ML-hybrid DFT (HSE06) predicts that the (111) surface of Na2SO4 (space group Fddd) (from the bulk band edges) has an ionisation energy of 6.43 eV.
ML-DFT (r2SCAN) predicts that the (110) surface of GaSnSbO6 (space group P42nm) (from the bulk band edges) has an ionisation energy of 8.27 eV.
ML-hybrid DFT (HSE06) predicts that a (0001)-oriented surface of Ni2CdMg2HfSe7 (space group P-31m, No. 162) (from the bulk band edges) has an ionisation energy of 6.14 eV.
ML-r2SCAN+rVV10 gives a (001)-oriented surface of MnCu2SiTe4 (space group I-42m, No. 121) (from the bulk band edges) an ionisation energy of 4.78 eV.